{"formula": "Ge9H14C3Cl2O4", "sg": "C2/c, #15", "case": "substitutional Ga on the H site, at the chemical potential limit most favorable to the defect", "xc": "ML-r2SCAN with HSE06 band edges", "remark": "further charges may be stable", "formation energy with Fermi level in mid gap [eV]": 2.9}
{"formula": "LuYAl2O6", "sg": "Pmc2_1, #26", "case": "O monovacancy, at the chemical potential limit most favorable to the defect", "xc": "ML-r2SCAN with HSE06 band edges", "remark": "further charges may be stable", "formation energy with Fermi level in mid gap [eV]": 0.6}
{"formula": "MgBeSn2As4", "sg": "I-4, #82", "case": "substitutional Al on the Mg site, at the chemical potential limit most favorable to the defect", "xc": "ML-r2SCAN+rVV10 with HSE06 band edges", "remark": "further charges may be stable", "formation energy with Fermi level in mid gap [eV]": 0.1}
{"formula": "MgBe2Se3", "sg": "Cc, #9", "case": "Be monovacancy, at the chemical potential limit most favorable to the defect", "xc": "ML-r2SCAN with HSE06 band edges", "remark": "further charges may be stable", "formation energy with Fermi level in mid gap [eV]": 0.8}
{"formula": "MgCd2ZnSe4", "sg": "I-4, #82", "case": "substitutional Na on the Cd site", "xc": "an ML model of the study of a defect (r2SCAN+rVV10, against HSE06's band edges, with one trapped carrier's self-interaction removed)", "remark": "further charges may be stable", "defect's formation energy in mid-gap, under the growth that favours it [eV]": 0.6}
{"formula": "In2SiS", "sg": "I-42d, #122", "case": "Na at an interstitial site", "xc": "an ML model of the study of a defect (r2SCAN+rVV10, against HSE06's band edges)", "remark": "further charges may be stable", "defect's formation energy in mid-gap, under the growth that favours it [eV]": 0.8}
{"formula": "Na3CePu2Se6", "sg": "C2/m, #12", "case": "Se on the Na site, at the chemical potential limit most favorable to the defect", "xc": "ML-r2SCAN+rVV10 with HSE06 band edges", "remark": "further charges may be stable", "formation energy with Fermi level in mid gap [eV]": 1.4}
{"formula": "Bi25GaO39", "sg": "P1, #1", "case": "Li at an interstitial site, at the chemical potential limit most favorable to the defect", "xc": "ML-r2SCAN with HSE06 band edges", "remark": "further charges may be stable", "formation energy with Fermi level in mid gap [eV]": 0.4}
{"formula": "Na5WSbSe8", "sg": "Fdd2", "case": "Sb on W's site, in the growth that favours it most", "xc": "ML-r2SCAN with HSE06 band edges", "remark": "further charges may be stable", "formation energy with Fermi level in mid gap [eV]": 0.7}
{"formula": "MgCdTeSe", "sg": "R3m, #160", "case": "substitutional Cu on the Cd site, at the chemical potential limit most favorable to the defect", "xc": "ML-r2SCAN+rVV10 with HSE06 band edges", "remark": "further charges may be stable", "formation energy with Fermi level in mid gap [eV]": 0.1}
{"formula": "Ac(OH)2Cl", "sg": "P21/m", "case": "interstitial O, in the growth that favours it most", "xc": "ML-r2SCAN with HSE06 band edges", "remark": "further charges may be stable", "formation energy with Fermi level in mid gap [eV]": 1.7}
{"formula": "Hf3ZrS8", "sg": "R-3m, #166", "case": "substitutional Nb on the Hf site, at the chemical potential limit most favorable to the defect", "xc": "ML-r2SCAN+rVV10 with HSE06 band edges", "remark": "further charges may be stable", "formation energy with Fermi level in mid gap [eV]": 0.6}
{"formula": "C20H24N8O6S6", "sg": "P-1, #2", "case": "interstitial S, at the chemical potential limit most favorable to the defect", "xc": "ML-r2SCAN with HSE06 band edges", "remark": "further charges may be stable", "formation energy with Fermi level in mid gap [eV]": 0.8}
{"formula": "Ge3TeSe2", "sg": "P3m1, #156", "case": "Ge monovacancy, at the chemical potential limit most favorable to the defect", "xc": "ML-r2SCAN+rVV10 with HSE06 band edges", "remark": "further charges may be stable", "formation energy with Fermi level in mid gap [eV]": -0.5}
{"formula": "Bi4As2Se3", "sg": "P-3m1, #164", "case": "H at an interstitial site", "xc": "an ML model of the study of a defect (r2SCAN+rVV10, against HSE06's band edges)", "remark": "further charges may be stable", "defect's formation energy in mid-gap, under the growth that favours it [eV]": 0.9}
{"formula": "SnSe", "sg": "Pnma", "case": "interstitial Li, in the growth that favours it most", "xc": "ML-r2SCAN+rVV10 with HSE06 band edges", "remark": "further charges may be stable", "formation energy with Fermi level in mid gap [eV]": 0.7}
{"formula": "Sm6TiCu2Si2S16", "sg": "P21", "case": "F on S's site", "xc": "an ML model of the study of a defect (r2SCAN+rVV10, against HSE06's band edges, with one trapped carrier's self-interaction removed)", "remark": "further charges may be stable", "defect's formation energy in mid-gap, under the growth that favours it [eV]": 0.8}
{"formula": "Cs4K2BiP", "sg": "P-6m2, #187", "case": "substitutional Ba on the K site, at the chemical potential limit most favorable to the defect", "xc": "ML-r2SCAN+rVV10 with HSE06 band edges", "remark": "further charges may be stable", "formation energy with Fermi level in mid gap [eV]": 0.0}
{"formula": "ZnTiO3", "sg": "R3c, #161", "case": "substitutional Sc on the Ti site", "xc": "an ML model of the study of a defect (r2SCAN, against HSE06's band edges)", "remark": "further charges may be stable", "defect's formation energy in mid-gap, under the growth that favours it [eV]": 0.2}
{"formula": "Sr3BN3", "sg": "P4/mmm", "case": "N vacancy, in the growth that favours it most", "xc": "ML-r2SCAN with HSE06 band edges", "remark": "further charges may be stable", "formation energy with Fermi level in mid gap [eV]": -0.5}
{"formula": "Y2ScH3O3", "sg": "Imm2, #44", "case": "H monovacancy, at the chemical potential limit most favorable to the defect", "xc": "ML-r2SCAN with HSE06 band edges", "remark": "further charges may be stable", "formation energy with Fermi level in mid gap [eV]": -0.4}
{"formula": "Sm2US5", "sg": "Pnma", "case": "Mn on U's site, in the growth that favours it most", "xc": "ML-r2SCAN+rVV10 with HSE06 band edges", "remark": "further charges may be stable", "formation energy with Fermi level in mid gap [eV]": 1.0}
{"formula": "Ag2Ga2SeS3", "sg": "C2", "case": "Er on Ga's site, in the growth that favours it most", "xc": "ML-r2SCAN with HSE06 band edges", "remark": "further charges may be stable", "formation energy with Fermi level in mid gap [eV]": 1.2}
{"formula": "Tl2GaF5", "sg": "C2/c", "case": "Hf on F's site, in the growth that favours it most", "xc": "ML-r2SCAN+rVV10 with HSE06 band edges", "remark": "further charges may be stable", "formation energy with Fermi level in mid gap [eV]": 4.2}